Estimates, from a fitted model

Columns: ML-estimated thermal conductivity [W m⁻¹ K⁻¹]; ML-estimated Debye temperature [K]; ML-estimated highest Γ-point phonon frequency [cm⁻¹]; ML-estimated Vickers hardness H_V [gigapascals]
Ag3Bi7S3O9, 0.74 193 550 1.85
Te3SnGe, 1.22 151 250 1.25
BaCrTeO6 [P-31c], 3.36 361 760 6.1
B3Ca4FeO10, 3.35 521 1300 6.5
Cu3NbS3.96Se0.04, 3.89 289 430 3.28
Rb2Bi2Sb2Se7 [P-3m1], 0.486 159 200 0.64
CsCu2Br5, 0.64 118 240 0.94
MnNiN, 14.1 425 650 7.8
La3CN4, 2.97 340 1600 6.5
NaEr(WO4)2, 2.71 327 930 4.59
YAgSe2, 1.00 215 200 1.57
Rb2HfCu3F12, 1.50 268 620 2.46
KAg5Se3, 0.250 160 200 0.56
Re3Se4S, 2.98 208 420 3.49
CrAsTe3, 1.39 191 260 1.85
YO3, 3.81 458 970 5.4